Estimated by a model fitted to DFT

Pnma NiSi(111) on Cmcm BaPd(111) by surrogate r2SCAN+rVV10 => work of separation 2.5 J/m2
Xe(111) with a LuPd(111) overlayer by surrogate r2SCAN+rVV10 (remark: this method failed a lab check: work of separation) => work of separation 0.2 J/m2
Pb(111) with a V8N(110) overlayer by surrogate r2SCAN+rVV10 => work of separation 2.6 J/m2
Pm-3m ScRh3(110) on Pm-3m CuAu3(111) by surrogate r2SCAN+rVV10 => work of separation 3 J/m2
Fe(100) with a Co2MnSn(100) overlayer by surrogate r2SCAN+rVV10 => work of separation 5 J/m2
ScB12(100) with a ScSe(100) overlayer by surrogate r2SCAN+rVV10 => work of separation 2.3 J/m2
P63/mmc Re(10-11) on Cmcm NbB(001) by surrogate r2SCAN+rVV10 => work of separation 5.7 J/m2
AgTaF6(001) with a Ra(100) overlayer by surrogate r2SCAN+rVV10 (remark: this method failed a lab check: work of separation) => work of separation 1.9 J/m2
R3m BaTiO3(11-20) on P3121 BaZnO2(01-12) by surrogate r2SCAN+rVV10 => work of separation 1.9 J/m2
I4/mcm Nb5Si3(100) on Fm-3m ScS(100) by surrogate r2SCAN+rVV10 => work of separation 2 J/m2
RuSb2(110) with a NiB(010) overlayer by surrogate r2SCAN+rVV10 (remark: this method failed a lab check: work of separation) => work of separation 1.5 J/m2
F-43m InSb(100) on I-42d ZnSnSb2(100) by surrogate r2SCAN+rVV10 => work of separation 1.2 J/m2